Estimated by a model fitted to DFT

antifluorite Na$_{2}$O(110) on orthorhombic CaTiO$_{3}$(001) by surrogate r²SCAN+rVV10 => W$_{sep}$ 1.6 J/m2
Hf(0001)/CrB-type TaB(111) by surrogate r²SCAN+rVV10 (remark: this method has passed no lab check, and failed one on pairs that react) => W$_{sep}$ 4.9 J/m2
bcc Cr(110) on tetragonal CuAlS$_{2}$(110) by surrogate r²SCAN+rVV10 (remark: this method failed a lab check: work of separation) => W$_{sep}$ 2 J/m2
cubic Ir(111) on bcc Li(111) by surrogate r²SCAN+rVV10 => W$_{sep}$ 3.5 J/m2
cubic VH$_{2}$(110) on tetragonal FePt(101) by surrogate r²SCAN+rVV10 => W$_{sep}$ 3.2 J/m2
Rh(001)/TiO2-terminated cubic perovskite-type BaTiO$_{3}$(001) by surrogate r²SCAN+rVV10 (remark: this method failed a lab check: a work of adhesion's change between two substrates) => W$_{sep}$ 1.9 J/m2
hexagonal LaCu$_{2}$(10$\bar{1}$1) on β-Mo$_{2}$N(100) by surrogate r²SCAN+rVV10 => W$_{sep}$ 2.6 J/m2
hexagonal Ti$_{2}$GaC(0001) on stannite Cu$_{2}$CdGeTe$_{4}$(103) by surrogate r²SCAN+rVV10 (remark: this method failed a lab check: work of separation) => W$_{sep}$ 3.3 J/m2
orthorhombic W$_{2}$C(010) on tetragonal Sr$_{3}$SiO$_{5}$(110) by surrogate r²SCAN+rVV10 (remark: this method failed a lab check: work of separation) => W$_{sep}$ 2 J/m2
cubic LaPb$_{3}$(110) on L12 ScRh$_{3}$(111) by surrogate r²SCAN+rVV10 => W$_{sep}$ 2.6 J/m2
L12 CuAu$_{3}$(110) on orthorhombic Y$_{4}$C$_{5}$(100) by surrogate r²SCAN+rVV10 => W$_{sep}$ 2.3 J/m2
P31c Ge3N4(10-10) on P4/nmm PrOI(001) by surrogate r²SCAN+rVV10 => W$_{sep}$ 0.3 J/m2
Ag(001) on B-ended ScB2(11−21) (aluminium diboride structure) by surrogate r²SCAN+rVV10 (remark: this method has passed no lab check, and failed one on pairs that react) => W$_{sep}$ 2.2 J/m2
hexagonal MgB$_{2}$(0001) on B2 ErMg(110) by surrogate r²SCAN+rVV10 => W$_{sep}$ 4.4 J/m2
cubic CdTe(110) on cubic GaN(100) by surrogate r²SCAN+rVV10 => W$_{sep}$ 1.7 J/m2
tetragonal Zr$_{5}$Te$_{4}$(110) on orthorhombic Mo$_{2}$C(111) by surrogate r²SCAN+rVV10 => W$_{sep}$ 2.3 J/m2
P63mc MoN(10-10) on C2/m Sr2Ru3O10(10-1) by surrogate r²SCAN+rVV10 => W$_{sep}$ 3.6 J/m2
tetragonal Ni$_{3}$P(110) on rock-salt HoAs(100) by surrogate r²SCAN+rVV10 => W$_{sep}$ 1.8 J/m2
orthorhombic RuSb$_{2}$(110) on cubic GaP(110) by surrogate r²SCAN+rVV10 => W$_{sep}$ 0.8 J/m2
fcc Pt(100) on cubic InP(111)A by surrogate r²SCAN+rVV10 (remark: this method failed a lab check: work of separation) => W$_{sep}$ 3.3 J/m2
fcc Cu(100) on orthorhombic SrH$_{2}$(011) by surrogate r²SCAN+rVV10 (remark: this method failed a lab check: work of separation) => W$_{sep}$ 1.5 J/m2
α-Po(100) on hexagonal Zr$_{5}$Al$_{3}$C(10$\bar{1}$0) by surrogate r²SCAN+rVV10 => W$_{sep}$ 1.9 J/m2
C15 HfMo$_{2}$(110) on fcc Pt(110) by surrogate r²SCAN+rVV10 => W$_{sep}$ 5.8 J/m2
orthorhombic ScAlN$_{2}$(110) [wurtzite (10-10)] on rutile CoF$_{2}$(110) by surrogate r²SCAN+rVV10 => W$_{sep}$ 1.7 J/m2
Pm-3m CuAu3(111) on P63/mmc GaS(0001) by surrogate r²SCAN+rVV10 (remark: this method failed a lab check: work of separation) => W$_{sep}$ 0.4 J/m2
cubic ScPt(111) on α-Ti$_{3}$AlC$_{2}$(0001) by surrogate r²SCAN+rVV10 => W$_{sep}$ 3.6 J/m2
orthorhombic IrSi(101) on TiSi$_{2}$(010) (Fddd) by surrogate r²SCAN+rVV10 => W$_{sep}$ 3.1 J/m2
Fm-3m Ni(110) on Pnma YCuS2(100) by surrogate r²SCAN+rVV10 (remark: this method failed a lab check: work of separation) => W$_{sep}$ 1.7 J/m2
fcc Al(100) on antifluorite Rh$_{2}$P(110) by surrogate r²SCAN+rVV10 => W$_{sep}$ 3.3 J/m2
R-3m B6As(0001) on P212121 ZnO2H2(001) by surrogate r²SCAN+rVV10 => W$_{sep}$ 2.6 J/m2
rock-salt ThSe(100) on CsCl-type TbZn(110) by surrogate r²SCAN+rVV10 => W$_{sep}$ 1.5 J/m2
cubic Ni$_{3}$Ge(111) on cubic LaB$_{6}$(111) by surrogate r²SCAN+rVV10 => W$_{sep}$ 2.5 J/m2